Machine-learning estimates, not calculations

tetragonal FePt(101) on a tetragonal TiH2(101) substrate / ML-r2SCAN+rVV10 / interface separation energy: 3 J/m2
cubic YB6(111) on a tetragonal VNi3(112) substrate / ML-r2SCAN+rVV10 / interface separation energy: 3.5 J/m2